Neural-network predictions.

- ScRh₂V [Fm3̄m, No. 225], (1 1 0) face: ML-DFT (r2SCAN) vacuum work function 4.0 eV
- Mn₂MgGe [Fm3̄m, No. 225], (3 3 1) face: ML-r2SCAN+rVV10 vacuum work function 3.8 eV
- Sr₅Rh₂ [C2/c, No. 15], (1 0 1̄) face: ML-DFT (r2SCAN) vacuum work function 2.5 eV
- LiRh2Si2 [P4/mbm], (211) surface: ML-DFT (PBEsol) vacuum work function 4.5 eV
- V₂MoAl [P4/mmm, No. 123], (1 0 2) face: ML-DFT (r2SCAN) vacuum work function 4.7 eV
- PtAs [Pnma, No. 62], (0 1 3) face: ML-DFT (r2SCAN) vacuum work function 4.9 eV
- ScVB₄ [P6/mmm, No. 191], (101̄2) face: ML-DFT (PBEsol) vacuum work function 4.3 eV
- Ru₂ZrIn [Fm3̄m, No. 225], (1 0 0) face: ML-DFT (r2SCAN) vacuum work function 3.9 eV